Surrogate-model predictions

formula; system; theory; remark; transition level (+5/+3) above E_v [eV]
baddeleyite-type HfO2; interstitial carbon atom paired with a niobium-for-hafnium substitution; ML-predicted HSE06; shallow levels aren't counted; 2.54